- Sr2TiN3 (strontium titanium nitride) in I4/mmm, no. 139: ML-r²SCAN resistivity ρ at 300 K 63 μΩ·cm
- Nb3Tl2Ni3S8 in Fm-3m: ML-GGA-PBEsol resistivity ρ at 300 K 165 μΩ·cm
- GaCr2V2S8 (gallium chromium vanadium sulfide) in Imm2, no. 44: ML-r²SCAN resistivity ρ at 300 K 145 μΩ·cm
- Mg3Ti12PbO4 (magnesium titanium lead oxide) in Cm, no. 8: ML-r²SCAN resistivity ρ at 300 K 113 μΩ·cm
- LaCu2AlSn in Cmm2: ML-PBEsol+SOC resistivity ρ at 300 K 20 μΩ·cm
- Ca2Zn9Co3Ni2 in Pm-3m: ML-r²SCAN resistivity ρ at 300 K 30 μΩ·cm
- Ba2CuGeSi2 in Fmmm: ML-GGA-PBEsol resistivity ρ at 300 K 87 μΩ·cm
- VGa3 in I4/mmm: ML-r²SCAN resistivity ρ at 300 K 28 μΩ·cm